Rough figures, taken from calculations and perturbed at random.

In the approximate HSE06 + spin-orbit coupling description of Al0.75Ga0.25As/In0.5625Ga0.4375P on GaAs(110), the hole barrier from the first layer into the second is 0.1 eV.
At the approximate HSE06 + spin-orbit coupling level, the hole barrier from the first layer into the second for the In0.5Ga0.5P/Al0.125Ga0.875P heterojunction on GaP0.875Sb0.125(001) is 0.19 eV.
We report the approximate dielectric-dependent hybrid + spin-orbit coupling hole barrier from the first layer into the second for β-Al0.75Ga1.25O3/β-AlGaO3 on β-Ga2O3(001) (remark: this method failed a lab check: barrier for holes) as about 0.0 eV.
Question: For the Al0.3125Ga0.6875As/Al0.1875Ga0.8125As heterojunction on GaAs(110), what is the hole barrier from the first layer into the second in approximate HSE06 + spin-orbit coupling? Answer: 0.0 eV.
In this work, the hole barrier from the first layer into the second for the K0.5Na0.5TaO3/LaAl0.5In0.5O3 heterojunction on SrTiO3(001) at the approximate dielectric-dependent hybrid + spin-orbit coupling level is 0.0 eV.
The approximate HSE06 + spin-orbit coupling result for the hole barrier from the first layer into the second of the In0.1875Al0.8125As0.5P0.5/GaAs heterojunction on GaAs(001) is -0.8 eV.
The approximate HSE06 + spin-orbit coupling functional places the hole barrier from the first layer into the second for AlAs0.5P0.5/GaP on GaP(001) at -0.16 eV.
The approximate HSE06 + spin-orbit coupling functional places the hole barrier from the first layer into the second for the In0.5Al0.5P/Al0.0625Ga0.9375As heterojunction on GaP0.6875Sb0.3125(001) at -0.85 eV.
Checked the approximate HSE06 + spin-orbit coupling hole barrier from the first layer into the second for the GaAs0.9375Sb0.0625/AlAs heterojunction on AlAs(110) and got 0.7 eV.
According to approximate HSE06 + spin-orbit coupling, the hole barrier from the first layer into the second for CdSe/Hg0.3125Mg0.6875Se on ZnTe(001) equals about -0.02 eV.
Estimated hole barrier from the first layer into the second for the Al0.8125Ga0.1875As/In0.5625Al0.4375As0.125P0.875 heterojunction on GaAs(001) (approximate HSE06 + spin-orbit coupling): -0.10 eV.
